Approximate values: calculated results with some random noise added.

We report the approximate r2SCAN+rVV10 with HSE06 band edges valence-band offset (PtSTe minus ScOBr) for the 2D heterostructure scandium oxybromide/PtSTe (remark: this method failed a lab check: barrier for holes) as about 2.87 eV.
Within the approximate r2SCAN meta-GGA approximation, the E_seg per defect for a Σ5(210) CSL boundary in Ir decorated with O at interstice no. 1 takes the value about -1.6 eV.
Using approximate r2SCAN meta-GGA, we find that the dopant energy at the interface relative to that in bulk Si0.5Ge0.5 for Be substituting for Ge or Si at the Si0.5Ge0.5/Si(110) heterointerface (0.6×10¹⁴ cm⁻²) (remark: the alloy is an ordered stand-in) is about 0.04 eV.
Estimated energy of an interstitial at the interface relative to the main interface site for interstitial lithium at the interface of silicon grown on (001)-oriented Si0.75Ge0.25 (1.66×10¹⁴ cm⁻²) (remark: the alloy is an ordered stand-in) (approximate r2SCAN meta-GGA): -0.02 eV.
At the approximate HSE06 hybrid DFT level, the binding energy Eb (EF at midgap, isolated defects minus complex) for a pair made of a Ti atom occupying a Ga lattice site and a Sn atom occupying a Ga lattice site (Ti_{Ga}–Sn_{Ga}) in monoclinic gallium(III) oxide is about -0.64 eV.
Modelling In on Zn's site next to interstitial H in zinc-blende ZnSe (F-43m) with approximate HSE06 hybrid DFT, one finds that the binding energy Eb (neutral defects, isolated defects minus complex) is 1.71 eV.
For a pair made of a C atom occupying a N lattice site and an Al atom occupying a Ga lattice site (C_{N}–Al_{Ga}) in wurtzite gallium nitride (P63mc, no. 186), we find the approximate HSE06 hybrid DFT binding energy Eb ((Al_{Ga}-C_{N})^{×} from Al_{Ga}^{×} + C_{N}^{×}, isolated defects minus complex) to be about -0.7 eV.
The value we adopt for the approximate HSE06 hybrid DFT binding energy Eb (neutral defects, isolated defects minus complex) of a pair made of interstitial F and a B atom occupying a Si lattice site (F_{i}–B_{Si}) in α-quartz silica (remark: B_Si–F_i(0) can rearrange into a lower defect; B_Si–F_i can rearrange into a lower defect; F_i can rearrange into a lower defect) is 2.71 eV.
